Approximate values from a learned model for real and hypothetical materials (not first-principles results).

Calculations on a-Te70Ge25Si5 with an ML model of a learned potential yield a mass per unit volume of 5.1 g/cm3.

With an ML model of a learned potential, we obtain for a-Y2O3–La2O3–SiO2 (30.2 mol% Y2O3, 28.6 mol% La2O3, 41.3 mol% SiO2) a mass per unit volume of 5.0 g/cm3.

Calculations on a-Te84Si15Ge1 with an ML model of a learned potential yield a mass per unit volume of 5.1 g/cm3.

With an ML model of a learned potential, we obtain for a-SiO2–Y2O3–MgO (75 mol% SiO2, 8.7 mol% Y2O3, 16.3 mol% MgO) a mass per unit volume of 2.8 g/cm3.